Machine-learning estimates for materials that may not exist

| compound | symmetry | case | method | activation energy for migration [eV] |
|---|---|---|---|---|
| SrNi2Pt3 | P6/mmm | Sr migration by the vacancy mechanism, path: the easiest | ML-r2SCAN on a learned potential's paths | 2.1 |
| Ge₇CN₈ | Cm | vacancy-mediated Ge self-diffusion, ion charge: 3, path: the easiest | ML-r2SCAN on a learned potential's paths | 2.0 |
| Nb₃Ge | Pm-3n | vacancy-mediated Nb self-diffusion, path: the easiest | ML-r2SCAN on a learned potential's paths | 0.6 |
| Cs3ReO4 | I-42m | Cs migration by the interstitial mechanism, charge: 2, path: the easiest | ML-r2SCAN on a learned potential's paths | 0.3 |
| Ag2ZrTeO6 | R-3 | O migration by the vacancy mechanism, charge: -2, path: the easiest | ML-r2SCAN on a learned potential's paths | 1.0 |
| YTe₃ | Cmcm | vacancy-mediated Y self-diffusion, path: the easiest | ML-r2SCAN+rVV10 on a learned potential's paths | 1.9 |
| Sc₉Nb₉Ni₂₄Sn₅ | R3m | vacancy-mediated Ni self-diffusion, path: the easiest | ML-r2SCAN on a learned potential's paths | 1.4 |
| Ca2MgMnSi4O12 | R-3m | Si migration by the vacancy mechanism, charge: 2, path: the easiest | ML-HSE06 on a learned potential's paths | 2.3 |